Estimates for ideal, clean interfaces

LiI(100)/KNbO3(100) junction by ML-r2SCAN+rVV10 => work of separation W_sep 0.26 J m⁻²
hexagonal CdSe(11-20)/RbI(100) junction by ML-r2SCAN+rVV10 => work of separation W_sep 0.32 J m⁻²